Q: What does ML-r²SCAN give for Ge(SO$_{3}$)$_{2}$ (Pa$\bar{3}$)?
A: The average electron effective mass is 0.59 m0.

Q: What does ML-r²SCAN give for amorphous Al48Mg47Ti5 oxide (remark: a learned potential made the glass)?
A: The predicted energy gap including band tails is 3.49 eV.

Q: What does ML-r²SCAN give for AlP(001) covered by ScRh?
A: The interfacial energy is 0.62 J m-2.

Q: What does ML-HSE06 with spin–orbit coupling give for the CdSTe (37.5% Te)–GaAsP (37.5% P) heterointerface, (001) orientation, at the in-plane lattice constant of GaAs (remark: this method failed a lab check)?
A: The E$_{c}$(GaAs$_{0.625}$P$_{0.375}$) - E$_{c}$(CdS$_{0.625}$Te$_{0.375}$) is 0.61 eV.

Q: What does ML-r2SCAN+rVV10 with HSE06 band edges give for the LiF(100)/LuTaO$_{4}$(11$\bar{1}$) heterojunction?
A: The E$_{v}$(LiF) - E$_{v}$(LuTaO$_{4}$) is -2.57 eV.

Task: estimate the ML-r²SCAN result for a dilute P solute in Cu (P63/mmc).
Answer: enthalpy of solution from the pure element 0.09 eV

Q: What does ML-r2SCAN+rVV10 give for cubic CdSe(100) on Yb(100) (remark: this method failed a lab check)?
A: The ideal work of separation is 2.38 J m-2.

Q: What does ML-r2SCAN+rVV10 give for CoH$_{35}$C$_{32}$N$_{3}$O$_{7}$ (Pnnn)?
A: The average electron effective mass is 9.7 m0.